Approximate values: calculated results with some random noise added.

In the approximate r²SCAN+rVV10 with HSE06 band edges description of monoclinic As₂Se₃(010) contacted by rhombohedral PdCoO₂(01-12) (remark: this method failed a lab check: a barrier's change between two metals on one substrate), the electron Schottky barrier is about 1.2 eV.
In the case of P21/m NbSe3(10-1) on P-3m1 La2O3(0001) (remark: this method failed a lab check: a barrier's change between two metals on one substrate), the electron Schottky barrier from approximate r²SCAN+rVV10 with HSE06 band edges is about 4.10 eV.
Checked the approximate r²SCAN with HSE06 band edges electron Schottky barrier for the Cd/3C-SiC(001) interface (remark: this method failed its lab check) and got about 0.19 eV.
With the approximate r²SCAN with HSE06 band edges functional, the electron Schottky barrier for the Zr₂Cu/3C-SiC(001) interface (remark: this method failed its lab check) works out to about -0.09 eV.
In the case of cubic CdS(110) contacted by orthorhombic PdSi(011) (remark: this method failed a lab check: a barrier's change between two metals on one substrate), the electron Schottky barrier from approximate r²SCAN+rVV10 with HSE06 band edges is -0.21 eV.
With exchange and correlation described by approximate r²SCAN+rVV10 with HSE06 band edges, the electron Schottky barrier for Ir(001) on PbF2(111) (fluorite structure) is about 3.07 eV.
For reference, the approximate r²SCAN+rVV10 with HSE06 band edges electron Schottky barrier for tetragonal Ba₂OTe(001) contacted by fcc Co(100) (remark: this method failed a lab check: a barrier's change between two metals on one substrate) is -0.05 eV.
Estimated electron Schottky barrier for P63/mmc C(0001) on P42/mnm SnO2(100) (remark: this method failed a lab check: a barrier's change between two metals on one substrate) (approximate r²SCAN+rVV10 with HSE06 band edges): about -0.42 eV.
In the case of cubic SnF₃(100) contacted by cubic CoSi(100) (remark: this method failed a lab check: a barrier's change between two metals on one substrate), the electron Schottky barrier from approximate r²SCAN+rVV10 with HSE06 band edges is about 1.14 eV.
Entry for rhombohedral BiAlO₃(11-20) contacted by monoclinic ZrTe₃(10-1) (remark: this method failed a lab check: a barrier's change between two metals on one substrate): approximate r²SCAN+rVV10 with HSE06 band edges electron Schottky barrier = 0.4 eV.
Next is a-TiZrO₄/Ge (remark: a learned potential made the glass; this method failed its lab check), where approximate r²SCAN with hybrid band edges puts the conduction-band offset ΔEc (barrier for electrons) at about 1.51 eV.
For reference, the approximate r²SCAN with HSE06 band edges electron Schottky barrier for the NbSn₂/Si(001) interface (remark: this method failed its lab check) is about 0.61 eV.
For the Mo₂C/Si(110) interface (remark: this method failed its lab check), the electron Schottky barrier at the approximate r²SCAN with HSE06 band edges level of theory is about 0.1 eV.
The electron Schottky barrier obtained with approximate r²SCAN+rVV10 with HSE06 band edges for rhombohedral GeTe(11-20) contacted by tetragonal TiAl₃(101) (remark: this method failed a lab check: a barrier's change between two metals on one substrate) is about 0.29 eV.
The approximate r²SCAN with HSE06 band edges value of the electron Schottky barrier for the Cu₂Sb/diamond(110) interface (remark: this method failed its lab check) is 3.90 eV.
Entry for Pm-3n Mo3Ge(110) on I-42d AgAlTe2(110) (remark: this method failed a lab check: a barrier's change between two metals on one substrate): approximate r²SCAN+rVV10 with HSE06 band edges electron Schottky barrier = 0.75 eV.
Method: approximate r²SCAN+rVV10 with HSE06 band edges; property: electron Schottky barrier; structure: ML h-BN contacted by Ru(0001); value: about 2.8 eV.
The value we adopt for the approximate r²SCAN+rVV10 with HSE06 band edges electron Schottky barrier of ML ZrS₂ contacted by Td-MoTe₂ (remark: this method failed a lab check: a barrier's change between two contacts, against spectra) is 0.49 eV.
